Estimated by a model fitted to DFT

ML-DFT-HSE06 gives C_O–Cᵢ in quartz (SiO₂) (space group P3₂21) a binding energy (energy cost of separating the pair) for Fermi energy at the conduction band edge of -1.51 eV. surrogate DFT-HSE06 predicts that Li_Hf–Fᵢ in monoclinic HfO₂ has a binding energy (energy cost of separating the pair) for (Li_Hf-Fᵢ)′′′′ from Li_Hf′′′ + Fᵢ′ of -0.07 eV. surrogate DFT-HSE06 predicts that In on Zr's site next to N on O's site in monoclinic ZrO2 (space group P21/c) has a binding energy (energy cost of separating the pair) for (In_Zr-N_O)••• from In_Zr′ + N_O•••• of 1.44 eV. surrogate DFT-HSE06 predicts that B_C–V_C in cubic diamond (C) has a binding energy (energy cost of separating the pair) for (B_C-V_C)′′′ from B_C′ + V_C′′ of 1.3 eV. surrogate DFT-HSE06 predicts that Bi_Si–Kᵢ in 4H-SiC has a binding energy (energy cost of separating the pair) for Fermi energy at mid-gap of -0.33 eV. ML-DFT-HSE06 predicts that a vacancy of In next to interstitial vanadium (V, which isn't a vacancy) in bixbyite In2O3 (space group Ia-3) has a binding energy (energy cost of separating the pair) for Fermi energy at mid-gap of 3.21 eV. estimated DFT-HSE06 predicts that In on Ge's site next to Li on Ge's site in α-quartz GeO2 (space group P3121) has a binding energy (energy cost of separating the pair) for (In_Ge-Li_Ge)′′ from In_Ge′ + Li_Ge′ of 0.29 eV. ML-DFT-HSE06 predicts that Ga_O–Sc_Sn in rutile SnO₂ (space group P4₂/mnm) has a binding energy (energy cost of separating the pair) for (Ga_O-Sc_Sn)•••• from Ga_O••••• + Sc_Sn′ of 3.19 eV. ML-estimated DFT-HSE06 predicts that Br on O's site next to N on O's site in α-Al2O3 (space group R-3c) has a binding energy (energy cost of separating the pair) for neutral pair from neutral constituents of 5.58 eV. ML-DFT-HSE06 predicts that Sr_Ga–Niᵢ in GaN has a binding energy (energy cost of separating the pair) for (Sr_Ga-Niᵢ)• from Sr_Ga′ + Niᵢ•• of 1.47 eV. ML-estimated DFT-HSE06 predicts that Se_As–Si_As in GaAs has a binding energy (energy cost of separating the pair) for Fermi energy at mid-gap of 0.28 eV. ML-estimated DFT-HSE06 predicts that K_Si–Niᵢ in Si has a binding energy (energy cost of separating the pair) for (K_Si-Niᵢ)•• from K_Si•• + Niᵢ× of 0.79 eV.